Provenance: each value below was estimated by a machine-learned model emulating the named method, and none was calculated or measured. Some random noise has been added.

For the neutral binding energy (referenced to the two isolated neutral defects, positive if pairing is favoured) of cuprite Cu2O containing the C_O substitutional defect and one Zr atom in an interstitial position as nearest neighbours, ML-estimated HSE06 yields about 2.35 eV.
Modelling Se on the As sublattice immediately neighbouring an extra Pt atom between lattice sites in GaAs (F-43m) with ML-estimated HSE06, one finds that the pairing energy (isolated neutral defects minus neutral pair, positive if bound) is 0.83 eV.
ML-estimated HSE06 defect-defect binding energy for SnO2 containing Ru on the Sn sublattice and interstitial Ru as nearest neighbours (remark: all defects neutral): 3.0 eV.
For reference, the ML-estimated HSE06 pair binding energy for the Hf-on-W substitution and the V_W defect side by side in WS2 (P63/mmc) (remark: all defects neutral) is 0.1 eV.
Result for AlAs containing the Ta-on-Al substitution and an interstitial Cr atom as nearest neighbours, ML-estimated HSE06 level, binding energy (cost of moving the two defects far apart, all species neutral): about 1.6 eV.
We consider Re at a site normally held by Be paired with W at an interstitial site at nearest-neighbour distance in wurtzite BeO (remark: all defects neutral), for which the ML-estimated HSE06 pairwise binding energy is about 2.0 eV.
Applied to Sb at a site normally held by N and interstitial Li side by side in BN (F-43m), ML-estimated HSE06 gives the defect-pair binding energy (all species neutral, positive for attraction) as about -0.6 eV.
The predicted binding energy (drop in energy from two distant neutral defects to one neutral pair) for the 1NN complex of O on the Se sublattice with the Ga-on-W substitution in monolayer WSe2, using ML-estimated HSE06, is about 1.0 eV.
For the 1NN complex of H on the Te sublattice with Se substituting for Te in zinc-blende ZnTe, the binding energy (energy released when two neutral defects form a neutral pair) expected from ML-estimated HSE06 is about 0.5 eV.
Applied to a vacant Se site and F on the Se sublattice in adjacent positions in the bulk 2H-WSe2 lattice (remark: all defects neutral), ML-estimated HSE06 gives the binding energy as 0.50 eV.
ML-estimated HSE06 | rock-salt MgO with N on the O sublattice sitting right next to O at an interstitial site | neutral-state binding energy | 1.6 eV
For substitutional C on the As site immediately neighbouring the Ti_B substitutional defect in zinc-blende BAs (remark: all defects neutral), we find the ML-estimated HSE06 defect-pair binding energy to be 3.0 eV.
Modelling the first-neighbour pair formed by the Se_As substitutional defect and a single F interstitial in AlAs (F-43m) with ML-estimated HSE06, one finds that the defect-pair binding energy (all species neutral, positive for attraction) is 2.3 eV.
